Calculated results with some random noise added

Within approximate hybrid DFT (HSE06), a defect pair of a lithium interstitial and zirconium on the silicon site in low quartz (SiO2) (remark: the host may rearrange around Zr_Si–Li_i(-1)) is found to have a (0/-) CTL above the VBM of 6.68 eV.
Within approximate hybrid DFT (HSE06), a defect pair of strontium on the hafnium site and carbon on the oxygen site in monoclinic HfZrO4 (Pc) (ordered mixed crystal) (remark: the host may rearrange around C_O–Sr_Hf(+2)) is found to have a (2+/0) CTL above the VBM of 3.12 eV.